Approximate values from a learned model for materials that may not exist (not calculations).

Task: estimate the ML-r2SCAN result for the TaNbN3 (10-14) surface [R-3, rhombohedral].
Answer: work function 4.19 eV

Q: What does ML-r2SCAN+rVV10 give for amorphous Si65Zn22P13 oxide (remark: a learned potential made the glass)?
A: The formation energy is -2.65 eV/atom.